Machine-learning estimates for known or invented materials (not simulated directly).

| Compound | Symmetry | Theory | Resistivity–mean free path product along the best axis [×10⁻¹⁶ Ω m²] |
|---|---|---|---|
| ordered Sc₃.₅Al₁.₅N | Cmmm | ML-r²SCAN | 23.4 |
| Sc₃ZrAl₁₂ | P4/mmm | ML-r²SCAN | 13.8 |
| Ni₇AlSb₂P₂ | I4/mmm | ML-r²SCAN | 12.0 |
| FeIn₁₃ | C2/m | ML-r²SCAN | 14.9 |
| HoRh₂B₂ | I4/mmm | ML-r²SCAN | 9.4 |
| CaPd₂As₂ | P4/nmm | ML-r²SCAN | 13.7 |
| YRh2Mn2 | Pmmn | ML-r²SCAN | 17.2 |
| Mg5Ge | Amm2 | ML-r²SCAN | 12.1 |
| Ga₂Pt₉Sb | P4/mmm | ML-r²SCAN | 23.7 |
| BaCa₂Mn₃ | P4/mmm | ML-r²SCAN | 22.9 |
| Sr2RhPt4Sb3 | P-4m2 | ML-r²SCAN | 13.4 |
| La₈Al₄SbIr₃O₄ | P4/mmm | ML-r2SCAN+rVV10 | 26.1 |